Surrogate-model predictions

With ML-estimated r2SCAN+rVV10, we obtain for the tetragonal Ni3P(100)/rhombohedral perovskite LaCuO3(01-12) interface a work of separation of 3.14 J/m².

Calculations on the fcc Cu(111)/cubic ScPtSb(100) interface with ML-estimated r2SCAN+rVV10 (remark: this method failed a lab check: work of separation) yield a work of separation of 2.01 J/m².

With ML-estimated r2SCAN+rVV10, we obtain for the hexagonal MoP(10-11)/hexagonal Co(10-10) interface a work of separation of 3.87 J/m².

Calculations on the tetragonal TiGa3(001)/orthorhombic V3B4(001) interface with ML-estimated r2SCAN+rVV10 yield a work of separation of 4.38 J/m².

Calculations on the cubic AuZn(110)/orthorhombic MoO3(100) interface with ML-estimated r2SCAN+rVV10 (remark: this method failed a lab check: work of separation) yield a work of separation of 0.75 J/m².

With ML-estimated r2SCAN+rVV10, we obtain for Be(0001) deposited on anti-CdI2-type Nb2C(01−12) (remark: this method has passed no lab check, and failed one on pairs that react) a work of separation of 3.2 J/m².

With ML-estimated r2SCAN+rVV10, we obtain for Pa-3 RuSe2(100) on P4/nmm BaHCl(101) a work of separation of 1.04 J/m².

Calculations on the monoclinic YTaO4(001)/monoclinic ZrSe3(001) interface with ML-estimated r2SCAN+rVV10 yield a work of separation of 0.31 J/m².

With ML-estimated r2SCAN+rVV10, we obtain for the cubic ScPt(110)/TiSi2(010) (Cmcm) interface a work of separation of 2.87 J/m².

Calculations on the tetragonal Cu2HgGeS4(001)/layered perovskite Ca3Ti2O7(100) interface with ML-estimated r2SCAN+rVV10 yield a work of separation of 0.87 J/m².

Calculations on the orthorhombic ZrPtGe(001)/tetragonal AgLaOS(001) interface with ML-estimated r2SCAN+rVV10 (remark: this method failed a lab check: work of separation) yield a work of separation of 2.02 J/m².

Calculations on the TaN(10-10) (P-6m2)/fluorite-type PtIn2(111) interface with ML-estimated r2SCAN+rVV10 yield a work of separation of 1.02 J/m².